Crystal	Space group	Theory	Result
Ba2Mn5Ge4	C2/m	ML-r2SCAN	heat of formation -0.39 eV per atom
Ba2GeO4	Pnma	ML-HSE06	high-frequency relative permittivity 3.31